Estimated by a model fitted to DFT

* SnF₄(001) on top of CuScO₂(112̄2): ML-estimated r2SCAN+rVV10 work of separation 1.3 J/m²
* Cmc21 Si2N2O(010) on R-3m B(10-11): ML-estimated r2SCAN+rVV10 work of separation 4.1 J/m²
* MgI₂(0001) on top of BP(111)B: ML-estimated r2SCAN+rVV10 work of separation 0.2 J/m²
* Tl(101̄0) on top of NiAl(110): ML-estimated r2SCAN+rVV10 work of separation 1.4 J/m²
* Bi₂SiO₅(110) on top of CaS(100): ML-estimated r2SCAN+rVV10 work of separation 0.9 J/m²
* AuSn(0001) on top of bcc W(100): ML-estimated r2SCAN+rVV10 work of separation 3.6 J/m²
* Ni₂B(101) on top of Cu(111): ML-estimated r2SCAN+rVV10 work of separation 3.6 J/m²
* SiTe₂(0001) on top of Si(111): ML-estimated r2SCAN+rVV10 (remark: this method failed a lab check: work of separation) work of separation 1.7 J/m²
* Ti₃AlC₂(0001) on top of Ti₂C(111): ML-estimated r2SCAN+rVV10 work of separation 5.3 J/m²
* HfB₁₂(100) on top of bcc W(100): ML-estimated r2SCAN+rVV10 work of separation 6 J/m²
* Yb(111) on top of CaTe(100): ML-estimated r2SCAN+rVV10 (remark: this method failed a lab check: work of separation) work of separation 0.7 J/m²
* Fd-3m YRh2(111) on P-31m Ta2N(0001): ML-estimated r2SCAN+rVV10 work of separation 4.2 J/m²
* La₄Ti₃O₁₂(101̄4) on top of AgCl(100): ML-estimated r2SCAN+rVV10 work of separation 0.8 J/m²
* Ti₃AlN(100) on top of SnSe(010) (Cmcm): ML-estimated r2SCAN+rVV10 (remark: this method failed a lab check: work of separation) work of separation 1.6 J/m²
* TaB(010) on top of Ti₂O(011̄1): ML-estimated r2SCAN+rVV10 work of separation 4.2 J/m²
* P63/mmc V2GaC(0001) on P-6m2 WC(10-11): ML-estimated r2SCAN+rVV10 work of separation 5.2 J/m²
* TaN(101̄0) (P6̄2m) on top of KAgO(110): ML-estimated r2SCAN+rVV10 (remark: this method failed a lab check: work of separation) work of separation 3.2 J/m²
* Zr₅Si₃(101̄0) on top of Cr₃C₂(001): ML-estimated r2SCAN+rVV10 work of separation 4.2 J/m²
* TbMg(100) on top of Dy₂O₂Te(102): ML-estimated r2SCAN+rVV10 (remark: this method failed a lab check: work of separation) work of separation 1.7 J/m²
* CrB₄(001) on top of In(110): ML-estimated r2SCAN+rVV10 work of separation 2 J/m²
* PtAl(100) on top of NaF(100): ML-estimated r2SCAN+rVV10 (remark: this method failed a lab check: work of separation) work of separation 0.6 J/m²
* Bi₂O₂Se(103) on top of Ag₂BaS₂(0001): ML-estimated r2SCAN+rVV10 work of separation 0.8 J/m²
* Cu₃Ge(001) on top of Ti₂GaN(0001): ML-estimated r2SCAN+rVV10 work of separation 4.1 J/m²
* P63/mmc LaSeF(10-12) on Fd-3m Ge(110): ML-estimated r2SCAN+rVV10 work of separation 1.1 J/m²